Rough figures, taken from calculations and perturbed at random

A Si_{Ga}-v_{Ga} pair in indium gallium zinc oxide InGaZnO4 (space group No. 10) (alloy in an ordered configuration) was studied in approximate hybrid DFT (HSE06) (remark: Si_Ga–v_Ga can rearrange into a lower defect; the host may rearrange around v_Ga(0); v_Ga can rearrange into a lower defect), where its binding energy (neutral defects, isolated defects minus complex) equals 2.6 eV.
Within approximate hybrid DFT (HSE06), an As_{N}-Ca_{Ga} pair in α-GaN (remark: As_N–Ca_Ga can rearrange into a lower defect) is found to have a binding energy ((As_{N}-Ca_{Ga})^{-} from As_{N}^{0} + Ca_{Ga}^{-}, isolated defects minus complex) of -0.37 eV.
A C_{O}-C_{Si} pair in α-quartz SiO2 was studied in approximate hybrid DFT (HSE06) (remark: C_O–C_Si(-2) has rearranged away from the named sites), where its binding energy ((C_{O}-C_{Si})^{2-} from C_{O}^{2-} + C_{Si}^{0}, isolated defects minus complex) equals 1.04 eV.
A Ga_{Al}-Si_{Al} pair in theta-Al2O3 was studied in approximate hybrid DFT (HSE06), where its binding energy (neutral defects, isolated defects minus complex) equals 0.21 eV.
Within approximate hybrid DFT (HSE06), a C_{O}-C_{O} pair in monoclinic HfO2 (space group No. 14) (remark: a level of C_O–C_O may be missing) is found to have a binding energy ((C_{O}-C_{O})^{2+} from C_{O}^{+} + C_{O}^{+}, isolated defects minus complex) of 6.26 eV.
Within approximate hybrid DFT (HSE06), a B_{Si}-Si_{i} pair in diamond cubic Si (space group No. 227) is found to have a binding energy (neutral defects, isolated defects minus complex) of 1.71 eV.
Within approximate hybrid DFT (HSE06), vanadium incorporated on the Si sublattice complexed with the C self-interstitial in 4H-SiC (space group No. 186) is found to have a binding energy (neutral defects, isolated defects minus complex) of 1.43 eV.
Within approximate hybrid DFT (HSE06), a La_{Zr}-H_{i} pair in monoclinic ZrO2 is found to have a binding energy (neutral defects, isolated defects minus complex) of 4.5 eV.
Within approximate hybrid DFT (HSE06), Al on Ga's site next to interstitial Ga in β-Ga2O3 (space group C2/m) is found to have a binding energy (Fermi level at the host's own trapped hole's level, isolated defects minus complex) of -0.08 eV.
A Ge_{Si}-v_{N} pair in beta-Si3N4 was studied in approximate hybrid DFT (HSE06), where its binding energy (Fermi energy at mid-gap, isolated defects minus complex) equals 0.85 eV.
Within approximate hybrid DFT (HSE06), S on N's site next to Zn on Al's site in wurtzite AlN (space group P63mc) is found to have a binding energy ((S_{N}-Zn_{Al})^{+} from S_{N}^{+} + Zn_{Al}^{0}, isolated defects minus complex) of 0.42 eV.